Fe2SrF8 (space group No. 2)
functional: ML-r2SCAN+U
hole effective mass mp*: 12.9 m₀